ML estimates for real and hypothetical materials (not first-principles results).

amorphous SiO2/HfO2 with an oxide layer of 50% B and 50% Gd, at 10.9×10¹⁴ cations/cm² by ML-r2SCAN meta-GGA (remark: a learned potential made the glass; this method failed a lab check; the HfO2 is largely crystalline) → change in threshold voltage -0.315 V
LiCrS2 in P-3m1 by ML-r2SCAN and PBEsol+U → static dielectric constant ε_0 14.9
V2B3 deposited on InAlAs2 (110) by ML-r2SCAN with HSE06 band edges (remark: this method failed a lab check) → electron Schottky barrier 0.39 eV
HfMg4Nb6W2O27 in I23, No. 197, T/K = 300 by ML-r2SCAN meta-GGA → phonon thermal conductivity of the isotopically pure crystal 2.57 W/(m·K)
monolayer GaS on TaN(100) by ML-r2SCAN+rVV10 with HSE06 band edges (remark: this method failed a lab check) → electron Schottky barrier 0.68 eV
Co8Pd in P-3m1, No. 164 by ML-r2SCAN meta-GGA → shear modulus μ 91 GPa
BaZnAsF in P4/nmm, W on Zn's site, in the growth that favours it most by ML-r2SCAN with HSE06 band edges (remark: further charges may be stable) → formation energy with the Fermi level at midgap 2.15 eV
C6H10CoO6 in C2/c by ML-r2SCAN+U and HSE06 → high-frequency relative permittivity 2.49
Cu31Sn6Ag14 in R3m, No. 160 by ML-r2SCAN meta-GGA → bulk modulus K 123 GPa
a-HfO2 with a crystalline W3AlN4 overlayer, with 4.5 interfacial O atoms per nm² by ML-r2SCAN meta-GGA (remark: a learned potential made the glass) → rigid work of separation 4.77 J/m2
TaCoSi in Pnma by ML-r2SCAN, quasi-harmonic to first order → average linear CTE at 300 K (r2SCAN) 6.6 ×10⁻⁶ K⁻¹
a-ZrO2 with a HfLa overlayer, with 7 interfacial O atoms per nm² by ML-r2SCAN meta-GGA (remark: a learned potential made the glass; this method failed a lab check) → EWF 3.49 eV